| compound | theory | remark | Schottky barrier height for electrons [eV] |
|---|---|---|---|
| Fm-3m Pb(110) on P21/m V2O5(001) | ML-r²SCAN+rVV10 with HSE06 band edges | this method failed a lab check | 0.3 |
| antifluorite Li2O (111) covered by cubic Ir (100), lattice match 2 | ML-r²SCAN+rVV10 with HSE06 band edges | this method failed a lab check | 4.5 |